Surrogate-model predictions

formula & case & functional & remark & energy of the 0/-1 transition above the valence band top [eV] \\
\hline
4H-SiC & Zn_Si substitution beside Si replacing a C atom & ML-estimated HSE06 & shallow levels aren't counted & 1.16 \\